formula	space group	case	functional	remark	E_vac − E_VBM [eV]
(01-13)-oriented B2F8Sr surface	P-3m1	-	ML-r²SCAN+rVV10	-	9.93
(001)-oriented Cd2S3Zn surface	P4/mmm	-	ML-r²SCAN+rVV10	-	5.66
(11-1)-oriented Cd2Na3O6Ta surface	C2/m	-	ML-r2SCAN meta-GGA	-	4.64
(111)-oriented Ca2Se4Ti surface	Pbam	-	ML-r2SCAN meta-GGA	-	4.97
(10-10)-oriented Lu2O5Zn2 surface	P63/mmc	-	ML-r2SCAN meta-GGA	-	5.39
(100)-oriented BaLi2Se4Si surface	I-42m	-	ML-r²SCAN+rVV10	-	6.13
(100)-oriented AlF10GaZr2 surface	Cmce	-	ML-r2SCAN meta-GGA	-	6.43
(001)-oriented Fr2O7W2 surface	P-1	-	ML-r2SCAN meta-GGA	-	6.28
(100)-oriented BaK2SnTe4 surface	I-42m	-	ML-r2SCAN meta-GGA	-	5.60
(310)-oriented CaO16S4Sr3 surface	C2/c	-	ML-r²SCAN+U	-	7.45
TeSe2	C2	(111) surface	ML-r2SCAN meta-GGA	-	5.26
(001)-oriented CdHf2O11Sr4Zr surface	P21	-	ML-r2SCAN meta-GGA	-	4.70
(011)-oriented As2O7Sr2 surface	Pnma	-	ML-r²SCAN+rVV10	-	6.11
(100)-oriented C18H16N2O6 surface	P-1	-	ML-r²SCAN+rVV10	-	5.51
(013)-oriented CaCrCsF6 surface	Imma	-	ML-r²SCAN+U	-	5.45
(01-1)-oriented Be4Ni3O16S5 surface	P-1	-	ML-r2SCAN meta-GGA	-	6.31
(110)-oriented Mo2Na2O7 surface	C2/m	-	ML-r2SCAN meta-GGA	-	7.73
InGa2Sb3	P-4m2	(116) surface	ML-r²SCAN+rVV10	-	4.72
CsSn2O3(OH)3	Pnma	(010) surface	ML-r²SCAN+rVV10	-	5.43
(001)-oriented C4Ca6O7P2Se14 surface	P21	-	ML-r²SCAN+U	-	6.01
(11-20)-oriented AlNOSr surface	P3m1	-	ML-r2SCAN meta-GGA	-	3.26
(100)-oriented HN5OSi4 surface	Cm	-	ML-r²SCAN+rVV10	-	6.78
DyScF6	P1	(100) surface	ML-r2SCAN meta-GGA	4f levels left out	10.01
(001)-oriented Ge3S10Sb3 surface	P1	-	ML-r2SCAN meta-GGA	-	5.95